Values estimated by a neural network for known or invented materials (not calculations).

CaLa$_{4}$Si$_{3}$Ir$_{2}$Rh$_{2}$ (R3, rhombohedral) by ML-r²SCAN -> imaginary dielectric function ε$_{2}$ (interband only) at 1 eV 28